Surrogate-model predictions

{"compound": "titanium ditelluride (0001)/titanium aluminide (101) stack", "method": "surrogate r2SCAN+rVV10", "separation work [J m⁻²]": 1.23}
{"compound": "magnesium bismuthate (110)/AlGaAs₂(100) [zincblende (110)] stack", "method": "surrogate r2SCAN+rVV10", "separation work [J m⁻²]": 3.85}
{"compound": "SrSn₂As₂(0001)/CaGe₂O₅(101̄) stack", "method": "surrogate r2SCAN+rVV10", "remark": "this method failed a lab check: work of separation", "separation work [J m⁻²]": 0.69}
{"compound": "platinum(001) on a zinc tungstate (010) substrate", "method": "surrogate r2SCAN+rVV10", "remark": "this method failed a lab check: a work of adhesion's change between two substrates", "ideal work of separation (W_sep) [J m⁻²]": 0.85}
{"compound": "I4/mcm TlInSe2(110) on R-3m AgScO2(01-12)", "method": "surrogate r2SCAN+rVV10", "separation work [J m⁻²]": 0.75}
{"compound": "potassium(110)/cubic zinc sulfide (100) stack", "method": "surrogate r2SCAN+rVV10", "remark": "this method failed a lab check: work of separation", "separation work [J m⁻²]": 0.88}
{"compound": "pentatitanium trisilicide (101̄0)/V₃B₂(110) stack", "method": "surrogate r2SCAN+rVV10", "separation work [J m⁻²]": 5.96}
{"compound": "titanium monoselenide (101̄0)/lithium telluride (110) stack", "method": "surrogate r2SCAN+rVV10", "remark": "this method failed a lab check: work of separation", "separation work [J m⁻²]": 0.77}
{"compound": "ruthenium aluminide (111)/copper(100) stack", "method": "surrogate r2SCAN+rVV10", "separation work [J m⁻²]": 3.63}
{"compound": "yttrium disilicate (110)/neodymium aluminate (011̄2) stack", "method": "surrogate r2SCAN+rVV10", "separation work [J m⁻²]": 2.03}
{"compound": "trinickel diselenide (101̄1)/ditantalum boride (211) stack", "method": "surrogate r2SCAN+rVV10", "separation work [J m⁻²]": 3.14}
{"compound": "NbAu₂(101̄0)/titanium dioxide (110) (P4₂/mnm) stack", "method": "surrogate r2SCAN+rVV10", "remark": "this method failed a lab check: work of separation", "separation work [J m⁻²]": 2.48}
{"compound": "α-W(110)/barium tungstate (101) stack", "method": "surrogate r2SCAN+rVV10", "remark": "this method failed a lab check: work of separation", "separation work [J m⁻²]": 0.66}
{"compound": "Pm-3m TmAu(110) on Pca21 ZrO2(110)", "method": "surrogate r2SCAN+rVV10", "remark": "this method failed a lab check: work of separation", "separation work [J m⁻²]": 2.5}
{"compound": "Pm-3m MgAu(100) on Fd-3m YPt2(110)", "method": "surrogate r2SCAN+rVV10", "separation work [J m⁻²]": 3}
{"compound": "Ba₂OTe(001)/scandium nitride (100) stack", "method": "surrogate r2SCAN+rVV10", "separation work [J m⁻²]": 0.4}
{"compound": "tantalum arsenide (101)/boron arsenide (111)A stack", "method": "surrogate r2SCAN+rVV10", "remark": "this method failed a lab check: work of separation", "separation work [J m⁻²]": 2.37}
{"compound": "LaMg₂(100)/cobalt monosilicide (100) stack", "method": "surrogate r2SCAN+rVV10", "separation work [J m⁻²]": 2.8}
{"compound": "trimolybdenum silicide (111)/hafnium carbide (100) stack", "method": "surrogate r2SCAN+rVV10", "separation work [J m⁻²]": 3.03}
{"compound": "NbGa₃(001)/MgO₂H₂(0001) stack", "method": "surrogate r2SCAN+rVV10", "remark": "this method failed a lab check: work of separation", "separation work [J m⁻²]": 0.34}
{"compound": "niobium monoxide (100)/tantalum dioxide (110) stack", "method": "surrogate r2SCAN+rVV10", "separation work [J m⁻²]": 2.52}
{"compound": "VIr₃(110)/neodymium aluminate (011̄2) stack", "method": "surrogate r2SCAN+rVV10", "remark": "this method failed a lab check: work of separation", "separation work [J m⁻²]": 2.15}
{"compound": "KNdTe₂(0001)/potassium peroxide (111) stack", "method": "surrogate r2SCAN+rVV10", "separation work [J m⁻²]": 0.75}
{"compound": "chromium antimonide (101̄0)/KErS₂(101̄4) stack", "method": "surrogate r2SCAN+rVV10", "remark": "this method failed a lab check: work of separation", "separation work [J m⁻²]": 0.51}
{"compound": "beryllium(0001)/yttrium diboride (112̄0) stack", "method": "surrogate r2SCAN+rVV10", "separation work [J m⁻²]": 2.25}
{"compound": "HfRu(100)/AgCd₂GaS₄(100) stack", "method": "surrogate r2SCAN+rVV10", "remark": "this method failed a lab check: work of separation", "separation work [J m⁻²]": 2.66}
{"compound": "trinickel boride (010)/tetragonal molybdenum dioxide (100) stack", "method": "surrogate r2SCAN+rVV10", "separation work [J m⁻²]": 2.13}
{"compound": "Fm-3m YSb(100) on P42/mnm TiO2(110)", "method": "surrogate r2SCAN+rVV10", "remark": "this method failed a lab check: work of separation", "separation work [J m⁻²]": 0.99}
{"compound": "Nb₄AlC₃(0001)/Y₆WO₁₂(112̄0) stack", "method": "surrogate r2SCAN+rVV10", "remark": "this method failed a lab check: work of separation", "separation work [J m⁻²]": 1.43}
{"compound": "niobium phosphide (101)/zinc rhodium oxide (110) stack", "method": "surrogate r2SCAN+rVV10", "remark": "this method failed a lab check: work of separation", "separation work [J m⁻²]": 3.87}
{"compound": "titanium disilicide (010) (Cmcm)/Ta₆S(100) stack", "method": "surrogate r2SCAN+rVV10", "separation work [J m⁻²]": 3.94}
{"compound": "TiIr₃(110)/nickel monoboride (010) stack", "method": "surrogate r2SCAN+rVV10", "separation work [J m⁻²]": 4.05}